Estimated by a model fitted to DFT

compound & functional & remark & separation work [J/m2] \\
\hline
CoAl(110) in contact with NbB(010) (CrB type) & estimated r2SCAN+rVV10 & this method has passed no lab check, and failed one on pairs that react & 4.23 \\